Estimated by a model fitted to DFT

monoclinic HfO2 (P21/c), As on O's site next to interstitial Cu by surrogate DFT-HSE06 → binding energy ((As_O-Cu_i)⁺³ formed from As_O⁺¹ + Cu_i⁺², energy cost of separating the pair) 0.23 eV
hexagonal La2O3 (P-3m1), Ag on La's site next to interstitial Cu by ML-predicted DFT-HSE06 (remark: shallow levels aren't counted) → (0/−1) CTL above the VBM 2.45 eV
periclase (MgO), aluminum–manganese complex (Al_Mg–Mn_i) by ML-DFT-HSE06 → binding energy (Fermi energy at the valence band edge, energy cost of separating the pair) -1.27 eV
4H-SiC, beryllium–nitrogen complex (Be_Si–N_i) by ML-DFT-HSE06 (remark: shallow levels aren't counted) → (0/−1) CTL below the CBM 1.73 eV